# Estimates from a network trained on simulations for possibly hypothetical materials

ML-r2SCAN meta-GGA predicts that ScZn11Si in Pnc2 has a predicted energy band gap of 0.00 eV.
ML-r2SCAN and r2SCAN+rVV10 predicts that Sr4As2S in #122 has a static k value of 17.7.
ML-r2SCAN meta-GGA gives Ra2PdV2O8 in #12 (remark: without LO-TO splitting) a highest optical phonon frequency at Γ of 907 cm-1.
ML-HSE06 hybrid DFT predicts that TaOI3 in #5 has a predicted energy band gap of 1.90 eV.